# Neural-network predictions for materials that may not exist

Calculations on α-silicon nitride-type Si<sub>3</sub>N<sub>4</sub>(10−10) covered by AgMg(110) with ML-r2SCAN+rVV10 yield an interfacial spacing d of 1.84 Å.
Calculations on Ag(111) on Si-ended Mo3Si(110) (A15 structure) with ML-r2SCAN+rVV10 yield an interfacial spacing d of 1.95 Å.
With ML-r2SCAN+rVV10, we obtain for CuZn(110) on BaO(110) (rock salt structure) an interfacial spacing d of 2.51 Å.
Calculations on Pd(111) on KCl(110) (rock salt structure) with ML-r2SCAN+rVV10 yield an interfacial spacing d of 2.60 Å.